Surrogate-model predictions for possibly hypothetical materials (not first-principles results)

[ML-r²SCAN] intermetallic LaNiAg [No. 63]: bandwidth of hyperbolic dispersion = 0.000 eV
[ML-r²SCAN] intermetallic Mn2NiCu [No. 139]: bandwidth of hyperbolic dispersion = 0.000 eV
[ML-r²SCAN] intermetallic YAl2Ga2 [No. 139]: bandwidth of hyperbolic dispersion = 0.000 eV
[ML-r²SCAN] Ti2TaPd3 [Cmmm]: bandwidth of hyperbolic dispersion = 0.000 eV
[ML-r²SCAN] Ni6SiSb [No. 25]: bandwidth of hyperbolic dispersion = 0.000 eV
[ML-r²SCAN] ZrMoC2 [R3m]: bandwidth of hyperbolic dispersion = 0.000 eV
[ML-r²SCAN] Pd2Al [Pnma]: bandwidth of hyperbolic dispersion = 0.000 eV
[ML-r²SCAN] intermetallic Hf5Au3 [No. 123]: bandwidth of hyperbolic dispersion = 0.000 eV
[ML-r²SCAN] Sc5IrPt4 [P4/mmm]: bandwidth of hyperbolic dispersion = 0.000 eV
[ML-r²SCAN] intermetallic CuInAu [No. 123]: bandwidth of hyperbolic dispersion = 0.000 eV
[ML-r²SCAN] N3Co2Pd2 [No. 65]: bandwidth of hyperbolic dispersion = 0.053 eV
[ML-r²SCAN] Ho2RhNi2 [C2/m]: bandwidth of hyperbolic dispersion = 0.000 eV
[ML-r²SCAN] Ca4Zn3Ga4Fe3 [P63/mmc]: bandwidth of hyperbolic dispersion = 0.000 eV
[ML-r²SCAN] intermetallic VW2In [No. 131]: bandwidth of hyperbolic dispersion = 0.000 eV
[ML-r²SCAN] gallium titanium sulfide (GaTiS2) [No. 187]: bandwidth of hyperbolic dispersion = 0.001 eV
[ML-r²SCAN] La3As9Ir14Pd14Pt8 [I-4c2]: bandwidth of hyperbolic dispersion = 0.000 eV